Ag0.99Au0.01 | ML-estimated C44 | 48.9 GPa